# Predictions of a model fitted to DFT for real and hypothetical materials

[an ML model of a dielectric-dependent hybrid with spin–orbit coupling] LaScO3/SrHfO3 on LaGaO3(001) (remark: this method failed a lab check): CBO (SrHfO3 relative to LaScO3) = -0.4 eV
[ML-r²SCAN] Mn4InSnN2 in I4/m, #87: predicted bandgap energy = 0.0 eV
[ML-RPBE] Y3CuSi2 in Pnma, #62, (001)-oriented surface: RPBE ΔE_ads(*H) = -0.8 eV
[ML-r2SCAN with HSE06 band edges] half-Heusler YNiSb, C replacing Sb (CSb) (remark: further charges may be stable): acceptor ionization energy (0/-1) = 0.0 eV
[ML-r²SCAN] C7H9ClN4O in I-4m2, #119 (remark: without LO-TO splitting): top zone-centre optical mode = 3383 cm⁻¹
[ML-PBEsol with spin–orbit coupling] Mg2PtSi in P63/mmc: room-temperature resistivity = 15 μΩ-cm
[ML-r²SCAN] Hf4P6N12S in I-43m, #217: E_f = -1.1 eV/atom
[ML-r²SCAN] film of Pd3Co on ZrO2, with 7 O/nm² at the interface (remark: a learned potential made the glass): rigid work of separation = 2.3 J/m²
[ML-DD-RSH-CAM] alumina (Al2O3) in Pna21, #33, Mg replacing Al (MgAl) (remark: further charges may be stable): (+1/0) donor level above the valence band = 1.1 eV
[ML-r2SCAN+U+rVV10] Cs9TaReMo4O23 in P1, #1, (001)-oriented surface: surface energy = 0.3 J/m²
[ML-r2SCAN+U] FeVSiO5 in P4122: hole effective mass m_h* = 11 m₀
[ML-HSE06 with spin–orbit coupling] GaSb/Zn0.375Mg0.625Se on ZnS0.0625Te0.9375(001) (remark: this method failed a lab check): CBO (Zn0.375Mg0.625Se relative to GaSb) = 0.0 eV
[ML-r²SCAN] LaMgRuIn3 in Pmma: E_f = -0.4 eV/atom
[ML-r²SCAN] Ti3RhPd2 in P4/mmm: Drude plasma frequency = 4.3 eV
[ML-r2SCAN+rVV10] Al(111) on CaZrO3(001) (orthorhombic perovskite structure) (remark: this method failed a lab check): interfacial cleavage energy = 1.3 J/m²
[ML-r2SCAN+rVV10] single-layer PtTe2/TaC(100) interface: unrelaxed W_sep = 1.0 J/m²